Output of a DFT surrogate for materials that may not exist (not calculations):

With ML-r2SCAN, we obtain for the Mg-Ag-Al compound Mg2Ag6Al9 (#191) an optical absorption per unit volume of a small spherical particle in water between 700 and 1350 nm of 2.8 μm²/μm³. Calculations on Ga7Pt5 (C2/m) with ML-r2SCAN yield an optical absorption per unit volume of a small spherical particle in water between 700 and 1350 nm of 4.9 μm²/μm³. With ML-r2SCAN, we obtain for CrPd2Au (P4/mmm) an optical absorption per unit volume of a small spherical particle in water between 700 and 1350 nm of 4.8 μm²/μm³. With ML-r2SCAN, we obtain for the Ba-Ir-Ni compound Ba6IrNi (#148) an optical absorption per unit volume of a small spherical particle in water between 700 and 1350 nm of 9 μm²/μm³. Calculations on Li2PtSn (P21/m) with ML-r2SCAN yield an optical absorption per unit volume of a small spherical particle in water between 700 and 1350 nm of 4.2 μm²/μm³. Calculations on Y3MgPd8 (R3m) with ML-r2SCAN yield an optical absorption per unit volume of a small spherical particle in water between 700 and 1350 nm of 5.1 μm²/μm³. Calculations on the In-Rh-Mn compound In3Rh7Mn2 (#219) with ML-r2SCAN yield an optical absorption per unit volume of a small spherical particle in water between 700 and 1350 nm of 4.1 μm²/μm³. Calculations on HfCuGa5 (R-3m) with ML-r2SCAN yield an optical absorption per unit volume of a small spherical particle in water between 700 and 1350 nm of 3.3 μm²/μm³. Calculations on the Co-Pd compound Co4Pd (#87) with ML-r2SCAN yield an optical absorption per unit volume of a small spherical particle in water between 700 and 1350 nm of 3.5 μm²/μm³. With ML-r2SCAN, we obtain for Cr2W3Al (C2/m) an optical absorption per unit volume of a small spherical particle in water between 700 and 1350 nm of 3.2 μm²/μm³. With ML-r2SCAN, we obtain for aluminum germanide (AlGe) (#10) an optical absorption per unit volume of a small spherical particle in water between 700 and 1350 nm of 3.4 μm²/μm³. Calculations on the Ba-Ga compound Ba3Ga2 (#15) with ML-r2SCAN yield an optical absorption per unit volume of a small spherical particle in water between 700 and 1350 nm of 6.7 μm²/μm³.